Estimates, from a fitted model

# ML-estimated volume per atom [Å³]; ML-estimated highest phonon frequency ω_max [wavenumbers]
FeCe3Br3: 29.7 216
PdV2O7 (P21/c): 12.76 901
Co3YbN (Pm-3m): 11.68 492
CoK2I4: 41.0 202
Bi5Fe4Ga3B6O27: 11.32 1178
Cu2Li2O3: 9.93 692
IrMg: 15.03 308
Zn3Rb6Cl10: 30.6 263
BeRbAsSeO6: 14.80 1040
Gd2MgH8C2Br2: 13.15 2327
CrNiF5: 11.94 649
Hf0.7Ti0.3Se2: 23.8 258
PrSbS: 25.4 258
Cd3Bi2S2Cl8: 25.4 321
BaCSeNCl: 24.1 1872
Rh6Ti2Sr3O16: 11.45 700
H8C2SeBr2N4O2: 12.37 3442
TcGdSi (P63mc): 19.24 351
CsH4C4SO6Cl3: 15.21 3040
LaNaH2Se2O9: 13.17 1543
C6Co2O9P2 (P-43m): 17.79 2016
TiPbLa: 27.0 199
LaC3H2N9O5: 12.78 3055
ZrV2SrBa2O9: 13.43 775